The (111) surface of La3YSe6 (space group P21/c) (from the bulk band edges) was studied in ML-DFT-HSE06, where its VBM depth below vacuum equals 5.87 eV.
Within ML-DFT-HSE06, the (001) surface of ordered CdSe<sub>0.5</sub>S<sub>0.5</sub> (space group #122) (from the bulk band edges) is found to have a VBM depth below vacuum of 6.07 eV.